formula	space group	functional	plasma frequency [eV]
Ca2Ni6SiP	C2/m	ML-r2SCAN	2.95